Mg (10-10)/antimonene monolayer; ML-r²SCAN+rVV10 with HSE06 band edges (remark: this method failed a lab check); electron barrier height 0.7 eV
β-AlGaO3/β-Al1.5In0.25Ga0.25O3 on β-Al0.5In0.25Ga1.25O3(−201); an ML model of a dielectric-dependent hybrid + spin-orbit coupling (remark: this method failed a lab check); conduction band lineup (β-Al₁.₅In₀.₂₅Ga₀.₂₅O₃ measured from β-AlGaO₃) 0.2 eV